Estimates for ideal, clean interfaces

We ran estimated r2SCAN+rVV10 on an AgMg(110) coating on α-cristobalite-type SiO2(111) (remark: this method failed a lab check: a work of adhesion's change between two substrates) and found that its W_sep is 0.94 J m⁻².

We ran estimated r2SCAN+rVV10 on LaMg2(110) on an Au(110) substrate and found that its W_sep is 3.25 J m⁻².

We ran estimated r2SCAN+rVV10 on P42/nmc ZrO2(100) on Cmc21 Y3GaO6(110) and found that its W_sep is 1.99 J m⁻².

When a Nb(110) coating on Sc-ended ScB2(0001) is calculated with estimated r2SCAN+rVV10 (remark: this method has passed no lab check, and failed one on pairs that react), the W_sep is 3.33 J m⁻².

We ran estimated r2SCAN+rVV10 on Ag3Sn(100) on a trigonal La2O3(0001) substrate (remark: this method failed a lab check: work of separation) and found that its W_sep is 0.6 J m⁻².

When a Bi(0001) coating on MoB2(01−12) is calculated with estimated r2SCAN+rVV10 (remark: this method has passed no lab check, and failed one on pairs that react), the W_sep is 1.44 J m⁻².

When NbAs(103) on a RbErO2(10-14) substrate is calculated with estimated r2SCAN+rVV10 (remark: this method failed a lab check: work of separation), the W_sep is 0.91 J m⁻².

We ran estimated r2SCAN+rVV10 on Ag2BaS2(0001) on a SnSb2Te4(0001) substrate and found that its W_sep is 0.57 J m⁻².

We ran estimated r2SCAN+rVV10 on LaGa2(10-12) on an InP(110) substrate (remark: this method failed a lab check: work of separation) and found that its W_sep is 1.76 J m⁻².

We ran estimated r2SCAN+rVV10 on Nb3Se4(10-10) on a Tl2PtCl6(100) substrate (remark: this method failed a lab check: work of separation) and found that its W_sep is 0.89 J m⁻².

We ran estimated r2SCAN+rVV10 on Nb3Al2C(110) on a cubic La(111) substrate and found that its W_sep is 3.03 J m⁻².

We ran estimated r2SCAN+rVV10 on Pm-3m Pd3Sn(111) on Pm-3m VIr3(111) and found that its W_sep is 4.11 J m⁻².